# Output of a DFT surrogate for possibly hypothetical materials (not calculations)

Task: estimate the ML-r²SCAN result for tetragonal CaPd5Sb2 (I4/mmm).
Answer: bulk modulus 80 GPa